At the ML-r2SCAN level, a (10-11)-oriented Pt2AgZn surface (R-3m) shows a work function of 4.7 eV.